Machine-learning estimates for known or invented materials.

ML-r2SCAN meta-GGA run on Ho2ReO5 (I4/m), (101) surface (remark: 4f levels left out) finished: ionization potential = 4.80 eV